However they are worded, all statements below give machine-learned estimates of the named method's results, not calculations or measurements. Some random noise has been added.

This section concerns the Cu(111)/B2O3(01-11) stack with O at a coverage of 3/4 ML between the layers (remark: this method failed a lab check: a work of adhesion's change between two substrates), whose relaxed film-substrate work of separation in ML-estimated r2SCAN+rVV10 is 0.3 J m-2.
Here the relaxed work of separation for TiSi-terminated Ti5Si3(10-11) coated with Cu(111), with a sheet density of 9.8e14 Si atoms per cm² at the boundary (remark: not checked against measurements) is given by ML-estimated DFT-r2SCAN as 2.8 J m-2.
With the ML-estimated DFT-r2SCAN functional, the interfacial work of separation for Sb(0001)/NiSi(111) with C at a dose of 2.6e14 cm^-2 between film and substrate (remark: not checked against measurements) works out to 0.5 J m-2.
For a system consisting of the Au(001)/MoB2(10-14) interface with F at a dose of 1.1e15 cm^-2 (remark: this method has passed no lab check, and failed one on pairs that react), the ML-estimated r2SCAN+rVV10 interfacial work of separation (both surfaces relaxed, impurity retained by the one that binds it more strongly) is about 0.41 J m-2.
